# ML estimates (not calculations)

ML-r²SCAN run on amorphous HfSiO₄ covered by FePd (remark: a learned potential made the glass) finished: rigid work of separation = 0.78 J/m2
ML-r²SCAN run on amorphous ZrO₂ covered by V₃Os, with 4.5 interfacial O atoms per nm² (remark: a learned potential made the glass) finished: rigid work of separation = 3.74 J/m2
ML-r²SCAN run on crystalline OsMo on amorphous HfO2 (remark: a learned potential made the glass) finished: rigid work of separation = 2.68 J/m2
ML-r²SCAN run on amorphous HfO₂ covered by crystalline W₃Zn, with 4.5 interfacial O atoms per nm² (remark: a learned potential made the glass) finished: rigid work of separation = 3.14 J/m2
ML-r²SCAN run on amorphous HfO₂ covered by crystalline Ta₃Nb (remark: a learned potential made the glass) finished: rigid work of separation = 3.24 J/m2
ML-r²SCAN run on amorphous Al₂O₃ covered by crystalline Hf₃WN₄ (remark: a learned potential made the glass) finished: rigid work of separation = 1.05 J/m2
ML-r²SCAN run on amorphous Al₂O₃ covered by Hf₃Mo, with 7 interfacial O atoms per nm² (remark: a learned potential made the glass) finished: rigid work of separation = 2.65 J/m2
ML-r²SCAN run on amorphous HfSiO₄ covered by Ni₃Lu, with 2 interfacial O atoms per nm² (remark: a learned potential made the glass) finished: rigid work of separation = 2.27 J/m2